ML-r²SCAN+rVV10 shifted to the HSE06 gap predicts that Be2Zr3K6Se3S8 in Cm, monoclinic has a maximum theoretical PV efficiency for a 0.5-micrometer-thick absorber (direct absorption only) of 13.6 %.
ML-r²SCAN+rVV10 shifted to the HSE06 gap predicts that CsCl5 in C2/m, monoclinic has a maximum theoretical PV efficiency for a 0.5-micrometer-thick absorber (direct absorption only) of 1.1 %.
ML-r²SCAN+rVV10 shifted to the HSE06 gap gives Nb3TeI7 in R-3c, rhombohedral a maximum theoretical PV efficiency for a 0.5-micrometer-thick absorber (direct absorption only) of 31.5 %.
ML-r²SCAN+rVV10 shifted to the HSE06 gap predicts that C8H8O4F2 in P-1 has a maximum theoretical PV efficiency for a 0.5-micrometer-thick absorber (direct absorption only) of 0.0 %.
ML-r²SCAN+rVV10 shifted to the HSE06 gap gives K3CeY2Te6 in C2/m a maximum theoretical PV efficiency for a 0.5-micrometer-thick absorber (direct absorption only) of 3.2 %.
ML-r²SCAN shifted to the HSE06 gap predicts that Cs2NaCo(CO)6 in P21/c has a maximum theoretical PV efficiency for a 0.5-micrometer-thick absorber (direct absorption only) of 0.0 %.
ML-r²SCAN shifted to the HSE06 gap predicts that Bi6PaGd3Ra2O18 in Cm, monoclinic has a maximum theoretical PV efficiency for a 0.5-micrometer-thick absorber (direct absorption only) of 0.5 %.
ML-r²SCAN+rVV10 shifted to the HSE06 gap gives Na2H21C19N5O9 in P-1, triclinic a maximum theoretical PV efficiency for a 0.5-micrometer-thick absorber (direct absorption only) of 3.9 %.
ML-r²SCAN shifted to the HSE06 gap gives Cs3Li2HgF9 in Cmcm a maximum theoretical PV efficiency for a 0.5-micrometer-thick absorber (direct absorption only) of 21.3 %.
ML-r²SCAN+U+rVV10 shifted to the HSE06 gap predicts that PbTlCl3 in P63/mmc, hexagonal has a maximum theoretical PV efficiency for a 0.5-micrometer-thick absorber (direct absorption only) of 0.2 %.
ML-r²SCAN shifted to the HSE06 gap+SOC gives NaTaAs2O7 in C2 a maximum theoretical PV efficiency for a 0.5-micrometer-thick absorber (direct absorption only) of 0.0 %.
ML-r²SCAN shifted to the HSE06 gap predicts that GdMg3N3 in P63/mmc has a maximum theoretical PV efficiency for a 0.5-micrometer-thick absorber (direct absorption only) of 12.9 %.
ML-r²SCAN shifted to the HSE06 gap predicts that LiYbW2O8 in P2/c has a maximum theoretical PV efficiency for a 0.5-micrometer-thick absorber (direct absorption only) of 0.0 %.
ML-r²SCAN shifted to the HSE06 gap gives BeHgS2 in Pmn21, orthorhombic a maximum theoretical PV efficiency for a 0.5-micrometer-thick absorber (direct absorption only) of 18.4 %.
ML-r²SCAN shifted to the HSE06 gap predicts that KH3As4O12 in P1, triclinic has a maximum theoretical PV efficiency for a 0.5-micrometer-thick absorber (direct absorption only) of 0.0 %.
ML-r²SCAN shifted to the HSE06 gap predicts that AlCsGeO4 in Imm2, orthorhombic has a maximum theoretical PV efficiency for a 0.5-micrometer-thick absorber (direct absorption only) of 0.0 %.
ML-r²SCAN+rVV10 shifted to the HSE06 gap gives Sn3H3N7O3 in P-1, triclinic a maximum theoretical PV efficiency for a 0.5-micrometer-thick absorber (direct absorption only) of 1.7 %.
ML-r²SCAN shifted to the HSE06 gap gives Hg2Cd3CaSe4S3 in Pnma, orthorhombic a maximum theoretical PV efficiency for a 0.5-micrometer-thick absorber (direct absorption only) of 23.5 %.
ML-r²SCAN shifted to the HSE06 gap predicts that NH4Li2Be2Cl7 in C2221, orthorhombic has a maximum theoretical PV efficiency for a 0.5-micrometer-thick absorber (direct absorption only) of 0.0 %.
ML-r²SCAN shifted to the HSE06 gap predicts that Ba9P2O(CN2)N8 in P-1 has a maximum theoretical PV efficiency for a 0.5-micrometer-thick absorber (direct absorption only) of 16.8 %.
ML-r²SCAN+U shifted to the HSE06 gap gives Mo3InZn2O8 in R-3, rhombohedral a maximum theoretical PV efficiency for a 0.5-micrometer-thick absorber (direct absorption only) of 6.4 %.
ML-r²SCAN shifted to the HSE06 gap predicts that GaMg3N3 in Pnma, orthorhombic has a maximum theoretical PV efficiency for a 0.5-micrometer-thick absorber (direct absorption only) of 11.2 %.
ML-r²SCAN shifted to the HSE06 gap predicts that LiEuGeO4 in Pnma has a maximum theoretical PV efficiency for a 0.5-micrometer-thick absorber (direct absorption only) of 0.8 %.
ML-r²SCAN shifted to the HSE06 gap gives Li20PN3Cl8 in Immm a maximum theoretical PV efficiency for a 0.5-micrometer-thick absorber (direct absorption only) of 2.0 %.